As₄Se₈Si in P4̄, tetragonal by ML-r²SCAN+rVV10 => isotropic average of the lattice thermal conductivity tensor at 300 K without isotopic disorder (phonon Boltzmann equation, r2SCAN meta-GGA) 0.89 W/(m·K)
amorphous As65Al27Ga7Hf1 oxide by ML-r²SCAN (remark: a learned potential made the glass) => zero-frequency dielectric constant 7.50
Sr2GaSbO6 in I4/m, Al on Ga's site by ML-r²SCAN with HSE06 band edges (remark: further charges may be stable) => (0/1-) CTL above the VBM 3.99 eV
Ba2Au3Pb5 in Ibam, neutral Ba vacancy, Ba-rich by ML-r²SCAN => energy of formation 3.24 eV